Estimates, from a fitted model

Table. ML-estimated temperature of fusion [K].
NdMo$_{0.4}$S$_{0.61}$O$_{0.015}$ | 1700
FeAgP2S6 | 960
LuTeI | 1600
LiSnPt | 1300
La2Lu3In3O12 | 2200
Ga$_8$Mo$_3$ | 1400
Rb$_3$SmBr$_6$ | 1000
Li3Cl11 | 290
rubidium tellurate (Rb$_2$TeO$_4$) (#148) | 1100